Machine-learning estimates, not calculations

ML-predicted r2SCAN+rVV10 gives Pd(110) on top of RbHoS2(0001) (remark: this method failed a lab check: work of separation) an interfacial work of separation of 0.52 J/m^2. ML-predicted r2SCAN+rVV10 gives P3121 Se(10-10) on I-42d CuGaSe2(110) an interfacial work of separation of 0.23 J/m^2. ML-predicted r2SCAN+rVV10 predicts that Ta2Ni(101) on top of PtCoO2(0001) has an interfacial work of separation of 6.91 J/m^2. ML-predicted r2SCAN+rVV10 gives YGe(010) on top of V6C5(0001) an interfacial work of separation of 3.28 J/m^2. ML-predicted r2SCAN+rVV10 predicts that Nb3S4(10-10) on top of ScPt(110) has an interfacial work of separation of 2.03 J/m^2. ML-predicted r2SCAN+rVV10 predicts that RuO2(101) on top of monoclinic Al2O3(100) (remark: this method failed a lab check: work of separation) has an interfacial work of separation of 1.13 J/m^2. ML-predicted r2SCAN+rVV10 predicts that LaSb(100) on top of Hf(10-10) has an interfacial work of separation of 2.05 J/m^2. ML-predicted r2SCAN+rVV10 gives Bi(0001) on top of FePt(101) an interfacial work of separation of 1.59 J/m^2. ML-predicted r2SCAN+rVV10 predicts that Cmcm YGe(111) on Fm-3m Ag(100) has an interfacial work of separation of 1.84 J/m^2. ML-predicted r2SCAN+rVV10 gives P63/mmc TaS2(0001) on Fm-3m SnTe(100) (remark: this method failed a lab check: work of separation) an interfacial work of separation of 0.61 J/m^2. ML-predicted r2SCAN+rVV10 predicts that P6/mmm NbB2(10-11) on Fm-3m CdF2(110) (remark: this method failed a lab check: work of separation) has an interfacial work of separation of 1.18 J/m^2. ML-predicted r2SCAN+rVV10 gives Ti3AlN(100) on top of orthorhombic SrZrO3(010) (remark: this method failed a lab check: work of separation) an interfacial work of separation of 2.86 J/m^2.